These calculated values have been blurred a little, so none is exact.

Within the approximate HSE06 approximation, the complex binding energy for Fermi energy at mid-gap (isolated defects minus complex) for a complex of Zn at the In position and F at the O position in bixbyite In₂O₃ (Ia-3, #206) takes the value about 0.6 eV.
Evaluating the complex binding energy for (Sr(Hf)–Hᵢ) (q = -3) from Sr(Hf) (q = -2) + Hᵢ (q = -1) (isolated defects minus complex) for a complex of a H interstitial defect and Sr at the Hf position in HfO₂ (Pca2₁, #29) with approximate r2SCAN gives about 0.9 eV.
Result for a complex of a missing Hf atom and Si at the Hf position in m-HfO₂ (remark: the host may rearrange around Si_Hf–v_Hf(0); Si_Hf–v_Hf can rearrange into a lower defect; the host may rearrange around v_Hf(0)), approximate PBE0 level, complex binding energy for (Si(Hf)–v(Hf)) (q = 0) from Si(Hf) (q = 0) + v(Hf) (q = 0) (isolated defects minus complex): 1.05 eV.
The approximate PBE0 result for the complex binding energy for (F(O)–Hᵢ) (q = -1) from F(O) (q = 0) + Hᵢ (q = -1) (isolated defects minus complex) of F on O's site next to interstitial H in cubic Y2O3 (Ia-3) is about 0.2 eV.
The approximate PBE0 functional places the complex binding energy for (Lu(Hf)–Lu(Hf)) (q = 0) from Lu(Hf) (q = 0) + Lu(Hf) (q = 0) (isolated defects minus complex) for Lu on Hf's site next to Lu on Hf's site in monoclinic HfO2 (P21/c) (remark: the host may rearrange around Lu_Hf–Lu_Hf(0)) at about 1.26 eV.
The approximate r2SCAN functional places the complex binding energy for (Mg(Hf)–Sc(Hf)) (q = -3) from Mg(Hf) (q = -2) + Sc(Hf) (q = -1) (isolated defects minus complex) for a complex of Sc at the Hf position and Mg at the Hf position in ZrHfO₄ (Pc, #7, an ordered alloy) at -0.31 eV.
We consider a complex of a H interstitial defect and Mg at the Al position in rhombohedral AlLaO₃ (R-3c, #167), for which the approximate PBE0 complex binding energy for (Mg(Al)–Hᵢ) (q = +2) from Mg(Al) (q = +1) + Hᵢ (q = +1) (isolated defects minus complex) is about 0.18 eV.
In the case of a complex of Y at the La position and Ge at the La position in A-type La₂O₃ (remark: the host may rearrange around Ge_La–Y_La(-3)), the complex binding energy for (Ge(La)–Y(La)) (q = -3) from Ge(La) (q = -3) + Y(La) (q = 0) (isolated defects minus complex) from approximate r2SCAN is about 0.1 eV.
Approximate r2SCAN predicts the complex binding energy for (Ta(Zr)–v(O)) (q = -1) from Ta(Zr) (q = 0) + v(O) (q = -1) (isolated defects minus complex) for a complex of a missing O atom and Ta at the Zr position in monoclinic ZrO₂ (P2₁/c, #14) to be 0.53 eV.
In this work, the complex binding energy for (C(O)–F(O)) (q = +3) from C(O) (q = +2) + F(O) (q = +1) (isolated defects minus complex) for a complex of F at the O position and C at the O position in c-In₂O₃ at the approximate PBE0 level is about 0.1 eV.
The complex binding energy for (S(O)–v(O)) (q = +6) from S(O) (q = +4) + v(O) (q = +2) (isolated defects minus complex) obtained with approximate r2SCAN for a complex of a missing O atom and S at the O position in monoclinic Ga₂O₃ (remark: S_O–v_O(+6) may not be converged; the host may rearrange around S_O–v_O(+6); S_O(+4) may not be converged; the host may rearrange around S_O(+4)) is -2.44 eV.
The predicted complex binding energy for (N(O)–Sc(Hf)) (q = +1) from N(O) (q = +2) + Sc(Hf) (q = -1) (isolated defects minus complex) for N on O's site next to Sc on Hf's site in monoclinic HfO2 (P21/c), using approximate PBE0, is 0.88 eV.
If approximate HSE06 is used for Si on C's site next to interstitial C in 4H-SiC (P63mc), the resulting complex binding energy for Fermi energy at the conduction band edge (isolated defects minus complex) is 0.4 eV.
Density functional theory with approximate r2SCAN puts the complex binding energy for (B(Si)–v(Si)) (q = -1) from B(Si) (q = -1) + v(Si) (q = 0) (isolated defects minus complex) for a complex of a missing Si atom and B at the Si position in 4H-SiC (remark: B_Si–v_Si can rearrange into a lower defect; v_Si can rearrange into a lower defect) at about 0.10 eV.
Question: For a complex of C at the O position and Al at the Ga position in beta-Ga₂O₃ (remark: Al_Ga–C_O(+2) has rearranged away from the named sites; the host may rearrange around Al_Ga–C_O(+2); the host may rearrange around C_O(+2)), what is the complex binding energy for (Al(Ga)–C(O)) (q = +2) from Al(Ga) (q = 0) + C(O) (q = +2) (isolated defects minus complex) in approximate HSE06? Answer: -0.33 eV.
Note that the approximate HSE06 complex binding energy for Fermi energy at mid-gap (isolated defects minus complex) for a complex of Zn at the Ga position and Zn at the Ga position in zinc blende GaAs is about -0.50 eV.
With the approximate HSE06 functional, the complex binding energy for Fermi energy at mid-gap (isolated defects minus complex) for a complex of N at the O position and B at the Si position in quartz (SiO₂) (P3₂21, #154) works out to 0.4 eV.
